At the ML-r2SCAN+rVV10 level, CaGeS2 (Pm) (at 300 K) shows a lattice thermal conductivity κl in the absence of isotopic disorder of 4.5 W m⁻¹ K⁻¹. According to ML-DFT (r2SCAN), Ni₂S₂Se₂SiZn (C2, #5) (for T = 300 K) has a lattice thermal conductivity κl in the absence of isotopic disorder of 5.0 W m⁻¹ K⁻¹.